Values estimated by a neural network for materials that may not exist (not first-principles results):

[ML-r²SCAN] V2Ge2CoRhAl2 (P-4m2): modulus of rigidity = 76 GPa
[ML-r²SCAN] AlBAs2O6 (Cc): modulus of rigidity = 20 GPa
[ML-r2SCAN+rVV10] Li5Bi4S9 (lithium bismuth sulfide) (I4/mmm): modulus of rigidity = 28 GPa
[ML-r2SCAN+rVV10] Fe4CoTc7Mo14 (P-3m1): modulus of rigidity = 113 GPa
[ML-r²SCAN] LaNiCuGe5 (lanthanum nickel copper germanide) (Imm2): modulus of rigidity = 43 GPa
[ML-r²SCAN] Ba3Sr3Ir2O12 (barium strontium iridium oxide) (P2_1/c): modulus of rigidity = 44 GPa
[ML-r²SCAN] EuPtCu4 intermetallic (F-43m): modulus of rigidity = 43 GPa
[ML-r²SCAN] LaMg2Rh2 (P21/c): modulus of rigidity = 26 GPa